A fitted model's guesses for known or invented materials

formula; functional; remark; per-atom formation energy [eV per atom]
glassy Hf24.8Ba6.4Zn6.4O62.4; ML-r2SCAN+rVV10; a learned potential made the glass; -3.40
amorphous boron silicon aluminum oxide (Si/(B+Si+Al) = 0.34, Al/(B+Si+Al) = 0.28); ML-r2SCAN+rVV10; a learned potential made the glass; -2.84
glassy Zn44.2Ta3.3O52.5; ML-r2SCAN+rVV10; a learned potential made the glass; -1.72
glassy tin-magnesium-antimony-selenium (41 at.% Sn, 3 at.% Mg, 7 at.% Sb and 49 at.% Se); ML-r2SCAN+rVV10; a learned potential made the glass; -0.28
amorphous Si51H49 at 2.522 g/cm³; ML-r2SCAN+rVV10; a learned potential made the glass; 0.28
glassy Al16Mg12.6Zr9.5Hf5.2O38N18.7; ML-r2SCAN+rVV10; a learned potential made the glass; -2.63
glassy cobalt-barium-nitrogen (50 at.% Co, 18 at.% Ba and 32 at.% N); ML-r2SCAN meta-GGA; a learned potential made the glass; -0.23
amorphous phosphorus yttrium silicon oxide (Y/(P+Y+Si) = 0.33, Si/(P+Y+Si) = 0.06); ML-r2SCAN+rVV10; a learned potential made the glass; -2.95
glassy Ti25Ge8.3O66.7; ML-r2SCAN+rVV10; a learned potential made the glass; -2.89
amorphous Hf91K9 oxynitride with 49% N; ML-r2SCAN+rVV10; a learned potential made the glass; -2.66
melt-quenched amorphous zirconium-nickel-titanium-boron (41 at.% Zr, 15 at.% Ni, 7 at.% Ti and 37 at.% B); ML-r2SCAN meta-GGA; a learned potential made the glass; -0.41
melt-quenched amorphous niobium-arsenic (93 at.% Nb and 7 at.% As); ML-r2SCAN+rVV10; a learned potential made the glass; 0.02
glassy Si25.2Ca6.4Ti3.9O64.5; ML-r2SCAN+rVV10; a learned potential made the glass; -3.08
glassy Bi25.6Zr12O62.4; ML-r2SCAN+rVV10; a learned potential made the glass; -2.14
amorphous Zn34N34In32 oxide; ML-r2SCAN+rVV10; a learned potential made the glass; -1.60
melt-quenched amorphous cobalt-yttrium-phosphorus (68 at.% Co, 25 at.% Y and 7 at.% P); ML-r2SCAN meta-GGA; a learned potential made the glass; -0.13